Machine-learning estimates (not first-principles results)

With ML-DFT (r2SCAN), we obtain for Mg3InReN [P21/c] an estimated VBM–CBM gap of 0.00 eV.
Calculations on amorphous La0.62B0.38O1.5 with ML-r2SCAN+rVV10 (remark: a learned potential made the glass) yield a density of 5.32 g/cc.
With ML-DFT (r2SCAN), we obtain for Al1 C3 Y4 [P-6] a room-temperature resistivity of 74 uOhm cm.
With ML-hybrid DFT (HSE06), we obtain for amorphous Se20Ta12Te68 (remark: a learned potential made the glass) an estimated energy gap excluding band tails of 1.31 eV.
Calculations on InAs0.25P0.75/GaAs0.8125Sb0.1875 on InP(001) with ML-HSE06+SOC (remark: this method failed a lab check) yield a VBO (InAs0.25P0.75 − GaAs0.8125Sb0.1875) of -0.54 eV.
With ML-r2SCAN+rVV10, we obtain for R-3m RbLuO2(10-14) on Cmcm VB(111) (remark: this method failed a lab check) an ideal work of separation (W_sep) of 1.38 J m⁻².
Calculations on the Cl_O defect in Al1 O3 Si1 [P-31m] with ML-r2SCAN with HSE06 band edges (remark: further charges may be stable) yield an ε(+/0) − Ev of 4.50 eV.
With an ML model of a dielectric-dependent hybrid+SOC, we obtain for SrZr0.5Hf0.5O3/SrSn0.5Ti0.5O3 (substrate: SrZr0.5Ti0.5O3(001)) (remark: this method failed a lab check) a CBO (SrSn0.5Ti0.5O3 − SrZr0.5Hf0.5O3) of -0.83 eV.